Estimates, from a fitted model

Columns: ML-estimated static dielectric constant; ML-estimated linear thermal expansion coefficient [×10⁻⁶ K⁻¹]
VKMgO<sub>4</sub> is 7.2 17
Gd2BSbO7 (Fd-3m) is 17.2 7.1
CuTiLi<sub>2</sub>O<sub>4</sub> is 16.0 14
Mg4SmLa3O10 is 24.1 12
Pb<sub>2</sub>Ga<sub>3</sub>NdO<sub>8</sub> is 21.2 7.4
V<sub>2</sub>Ba<sub>5</sub>P<sub>2</sub>O<sub>15</sub> is 10.3 12
Ba<sub>1.98</sub>Fe<sub>0.02</sub>TbNbCe<sub>0.018</sub>O<sub>6.036</sub> is 38.9 7.4
Ho<sub>0.7</sub>Lu<sub>0.3</sub>I<sub>3</sub> is 7.0 24
Mo<sub>2</sub>BaK<sub>2</sub>O<sub>8</sub> is 8.5 24
Ca2LaNbO6 is 30.5 10
Na<sub>1.45</sub>CrAg<sub>0.55</sub>O<sub>4</sub> is 8.2 22
As<sub>0.09</sub>P<sub>0.91</sub> is 12.4 10
HgTlO<sub>2</sub> is 12.5 15
LaLuSiO<sub>5</sub> is 12.7 6.7
K<sub>0.25</sub>Li<sub>0.75</sub>NbO<sub>3</sub> (Amm2) is 60 10
Li<sub>3.12</sub>P<sub>0.8</sub>N<sub>0.2</sub>O<sub>4</sub> is 6.2 21
Ba<sub>2</sub>TbNbCe<sub>0.018</sub>O<sub>3.018</sub>S<sub>3.018</sub> is 31.7 10
CdTa<sub>2</sub>Ca<sub>3</sub>O<sub>9</sub> (P-3m1) is 34.0 9
ScTbTe<sub>3</sub> is 21.2 14
V<sub>3</sub>S<sub>2</sub>O<sub>6</sub>F<sub>11</sub> is 4.86 25
ErZrTaO6 is 24.4 7.0
CaIF is 8.3 25
Ta4ZnO11 is 31.2 5.5
MnCa<sub>2</sub>Ge<sub>2</sub>O<sub>7</sub> is 11.5 9